Estimates, from a fitted model

Columns: ML-estimated melting point T_m [kelvins]; ML-estimated Debye temperature Θ_D [K]
Rb3As5F28, 401, 175
CoCd<sub>3</sub>Se<sub>4</sub>O<sub>12</sub>, 992, 277
VPdSi, 1674, 420
Sr<sub>6</sub>SmBMo<sub>2</sub>O<sub>15</sub>, 1785, 378
NbCo, 1719, 382
Al2Si4CN6, 2101, 928
Rb3MnF6, 1009, 249
BiCu<sub>2</sub>Se<sub>2</sub>, 948, 181